amorphous B59Ba41 oxide
functional: ML-r²SCAN+rVV10
remark: a learned potential made the glass
Young's modulus: 42.7 GPa

P42/mnm GeO2(110) on F-43m GaN(110)
functional: ML-r²SCAN+rVV10 with HSE06 band edges
valence offset (film less substrate): -2.01 eV

La6WO12 (R-3), V on W's site, in the growth that favours it most
functional: ML-r²SCAN with HSE06 band edges
remark: further charges may be stable
formation energy with Fermi level in mid gap: 0.89 eV

monoclinic ordered AlSi0.75Ge0.25S3 (#8)
functional: ML-HSE06
predicted band gap: 2.76 eV

hexagonal La4Y2Re3O15 (#176)
functional: ML-HSE06
remark: without LO-TO splitting
highest zone-center phonon: 795 cm-1

Pt3Ga/diamond(111) interface
functional: ML-r²SCAN with HSE06 band edges
remark: this method failed a lab check
electron barrier: 4.37 eV

La-terminated X1 oxyorthosilicate-structured La2SiO5(010)–Al(111) interface
functional: ML-r²SCAN+rVV10 with HSE06 band edges
electron barrier: 1.71 eV

Ta(110) on GeO2(101) (rutile structure)
functional: ML-r²SCAN+rVV10
remark: this method failed a lab check
work of separation: 4.17 J/m²

triclinic TmOAt (#1)
functional: ML-r²SCAN+rVV10
electron effective mass: 1.36 m_e

Ca6MnO8 (Fm-3m)
functional: ML-HSE06
electronic permittivity: 3.54

junction between SrTiO3 and NaSb0.75Ta0.25O3, coherently strained to (001)-oriented K0.5Na0.5TaO3
functional: an ML model of a dielectric-dependent hybrid+SOC
remark: this method failed a lab check
electron barrier from the first layer into the second: -0.38 eV

Ba3Sb2(PO4)4 (C2/c)
functional: ML-r2SCAN
mean lattice thermal conductivity with one isotope of each element at 300 K by the Boltzmann equation in r2SCAN: 0.95 W/(m K)

monoclinic BaRaCd3In (#12)
functional: ML-r2SCAN
plasma frequency: 2.68 eV

tetragonal Mg6FeMnO8 (221) surface (#123)
functional: ML-r²SCAN+U
surface energy: 1.35 J/m2

tetragonal NbVC2 (#123), Nb–V exchange defect, charge: 0
functional: ML-r2SCAN
energy to exchange two nearby atoms: 0.01 eV

Fm-3m Al(110) on Cm InGa3N4(010) [wurtzite (11-20)]
functional: ML-r²SCAN+rVV10 with HSE06 band edges
remark: this method failed a lab check
electron barrier: 0.18 eV

monoclinic Cu6Sn5(110)/cubic ZnS(111)A interface
functional: ML-r²SCAN+rVV10 with HSE06 band edges
remark: this method failed a lab check
electron barrier: 1.67 eV

Zr5NiCs3 (P63/mcm)
functional: ML-PBEsol
predicted band gap: 0.00 eV

Pd2Ga/InAlAs2(001) interface
functional: ML-r²SCAN with HSE06 band edges
remark: this method failed a lab check
electron barrier: 0.67 eV

junction between KNb0.25Ta0.75O3 and SrSnO3, coherently strained to (001)-oriented Sr0.5Pb0.5SnO3
functional: an ML model of a dielectric-dependent hybrid+SOC
remark: this method failed a lab check
hole barrier from the first layer into the second: 0.60 eV

orthorhombic Li5BO4 (102) surface (#59)
functional: ML-r²SCAN+U
ionization potential: 4.55 eV

glassy Bi0.67Al0.17B0.16O1.306N0.129
functional: ML-r²SCAN with HSE06's shift
remark: a learned potential made the glass; this method failed a lab check
predicted Tauc gap: 3.09 eV

rhombohedral Ca3InSn3 (#148)
functional: ML-r2SCAN
bulk modulus: 38.8 GPa

orthorhombic HfTi5Sn6 (012) surface (#71)
functional: ML-r²SCAN+rVV10
work function: 4.25 eV

bilayer CrReTe4
functional: ML-r²SCAN+rVV10
remark: this method failed a lab check
work of separation: 0.355 J/m²

In0.9375Ga0.0625As/InP0.625Sb0.375 on GaAs(001)
functional: ML-HSE06+SOC
remark: this method failed a lab check
electron barrier from the first layer into the second: 0.38 eV

Sb(0001)–monolayer ZrSe2 interface
functional: ML-r²SCAN+rVV10 with HSE06 band edges
remark: this method failed a lab check
electron barrier: 0.21 eV

glassy (In2O3)0.399(SnO2)0.517(ZrO2)0.084
functional: ML-r²SCAN+rVV10
remark: a learned potential made the glass
density: 6.67 g/cm³

junction between Cd0.6875Zn0.3125Se and Ga0.6875In0.3125As, coherently strained to (001)-oriented InP
functional: ML-HSE06+SOC
remark: this method failed a lab check
electron barrier from the first layer into the second: -0.10 eV

PdBi2–monolayer MoSi2N4 interface
functional: ML-r²SCAN+rVV10
unrelaxed work of separation: 0.31 J/m²

orthorhombic CsHg2BS4 (#31)
functional: ML-r²SCANh
remark: without LO-TO splitting
highest zone-center phonon: 688 cm-1

tetragonal Tm10S19 (110) surface (#86), from the bulk band edges
functional: ML-r²SCAN+rVV10
remark: 4f levels left out
ionization potential: 4.74 eV